Values estimated by a neural network (not simulated directly).

When the (001) surface of Ba2CaGe4B2O14 in P222 is calculated with ML-r²SCAN, the surface energy σ is 0.97 J/m2.
When V(110) on Ni2B(101) (CuAl2 structure) is calculated with ML-r²SCAN+rVV10 (remark: this method failed a lab check), the interface separation energy is 5.33 J/m2.
We ran ML-r²SCAN+rVV10 on monoclinic RbKP₃ in #12 (remark: without LO-TO splitting) and found that its highest-frequency Γ mode without LO–TO splitting is 505 cm-1.
When cubic Pd₃NaS₄ in #221 is calculated with ML-r²SCAN+rVV10, the estimated bandgap is 0.00 eV.